ML-r²SCAN+rVV10 gives a neutral V vacancy in Ag3VTe4 (space group P-43m) (V-rich) a defect formation energy of 3.16 eV.